Machine-learning estimates, not calculations

At the ML-r2SCAN+rVV10 level, Fm-3m PaN (111) on top of P6_3/mmc Ti2GaC (10-10) shows a work of separation W_sep of 2.4 J/m2. At the ML-r2SCAN+rVV10 level, Fm-3m HfC (100) on top of P6_3/mmc Ru (10-10) shows a work of separation W_sep of 3.42 J/m2. According to ML-r2SCAN+rVV10, P6_3/mmc NbSe2 (0001) on top of Pmn2_1 Cu2CdSiS4 (110) (remark: this method failed a lab check: work of separation) has a work of separation W_sep of 0.34 J/m2. According to ML-r2SCAN+rVV10, P6_3/mmc Zr (10-11) on top of Fm-3m Pt (100) has a work of separation W_sep of 6.31 J/m2.